Crystal & Space group & Theory & VB1–VB2 splitting [eV] \\
\hline
monoclinic C8H13NO2 & P21 & ML-r²SCAN+rVV10 & 0.001 \\
C17H10Br2O4Mo & P-1 & ML-r²SCAN+rVV10 & 0.029 \\
Hf2MnAs2O10 & I-4 & ML-DFT-r2SCAN & 0.227 \\
Rb3KP2O5 & Cm & ML-DFT-r2SCAN & 0.987 \\
V2IrRhGe2 & Pm & ML-DFT-r2SCAN & 0.004 \\
triclinic C26H24K6N2O2Pt & P-1 & ML-r²SCAN+rVV10 & 0.033 \\
monoclinic C9H19NaBr2O2S2Si & Pc & ML-r²SCAN+rVV10 & 0.001 \\
orthorhombic NaNbS3 & Pnma & ML-DFT-r2SCAN & 0.001 \\
trigonal Lu2O2S & P-3m1 & ML-DFT-r2SCAN & 0.000 \\
orthorhombic GeNa2O3 & Cmc21 & ML-DFT-r2SCAN & 0.006 \\
rhombohedral Br6InNa2Rb & R-3 & ML-r²SCAN+rVV10 & 0.002 \\
tetragonal Be2InN4P & I-42m & ML-r²SCAN+rVV10 & 0.300 \\